Estimates for ideal, clean interfaces

Formula	Theory	Remark	Separation work [J/m^2]
calcium oxide (100) (Fm-3m) covered by lutetium titanate (110) (Fd-3m)	ML-r²SCAN+rVV10	-	1.37
Ti3InN(100) (Pm-3m) covered by Mo3B2(110) (P4/mbm)	ML-r²SCAN+rVV10	-	4.74
Pm-3m YPt3(110) on Fm-3m NaF(100)	ML-r²SCAN+rVV10	this method failed a lab check: work of separation	0.73
Im-3m Li(100) on C2/c BiVO4(010)	ML-r²SCAN+rVV10	this method failed a lab check: work of separation	2.1